ML estimates

| Crystal | Space group | System | Theory | Remark | Result |
|---|---|---|---|---|---|
| palladium | I4_1/amd | dilute W dopant | ML-r²SCAN | - | solution energy relative to the elemental solute -0.91 eV |
| AuMn | Pm-3m | - | ML-r²SCAN | - | estimated E_gap 0.00 eV |
| phosphorus mononitride(101) surface | Pmmn | - | ML-r²SCAN+U | - | surface energy γ 0.11 J/m² |
| Fm-3m Cu(110) on Amm2 KNbO3(010), fit 2 | - | - | ML-r²SCAN+rVV10 | this method failed a lab check | work of separation 0.98 J/m² |
| face-centered cubic gold | - | dilute Sc dopant | ML-r²SCAN | - | solution energy relative to the elemental solute -2.52 eV |
| Nb6PAl(211) surface | Pm-3 | - | ML-r²SCAN | - | surface energy γ 2.14 J/m² |
| Ga18Ge52Se30 glass (at.%) | - | - | ML-r²SCAN+rVV10 | a learned potential made the glass | dens. 5.05 g cm⁻³ |
| MgB2C2 | Pmmn | - | ML-HSE | - | estimated E_gap 1.32 eV |
| BaHg2Bi | I4/mmm | - | ML-r²SCAN | - | estimated E_gap 0.00 eV |
| monolayer PtTe2 on Pd(111) | - | - | ML-r²SCAN+rVV10 with HSE06 band edges | this method failed a lab check | n-type SBH 1.03 eV |
| Sn/Mg0.6875Hg0.3125S interface (substrate: InP(001)) | - | - | ML-HSE06+SOC | this method failed a lab check | conduction band offset (second layer relative to the first layer) -0.23 eV |
| Pd2CoFe5N2 | I4/mmm | - | ML-r²SCAN | - | enthalpy of formation -0.13 eV per atom |
| double perovskite MoZnBa2O6 | - | niobium-on-molybdenum substitution | ML-r²SCAN with HSE06 band edges | further charges may be stable | (+/0) defect level above the top of the valence band 0.60 eV |
| Ba0.5Pb0.5Hf0.25Ti0.75O3/La0.5Bi0.5AlO3 on Ba0.5Sr0.5TiO3(001) | - | - | an ML model of a dielectric-dependent hybrid+SOC | this method failed a lab check | conduction band offset (second layer relative to the first layer) 1.07 eV |
| AuPt3Ni3In3 | P3m1 | - | ML-GGA-PBEsol | - | bulk resistivity at room temperature 12.8 μΩ-cm |
| AlYCO(01-18) surface | R-3m | from the bulk band edges | ML-HSE | - | ionisation energy 3.49 eV |